Calculated results with some random noise added

approximate HSE06 run on hexagonal GaN, Sc at a Ga site beside an As atom occupying a N site finished: binding energy when E_F lies at mid-gap = -0.3 eV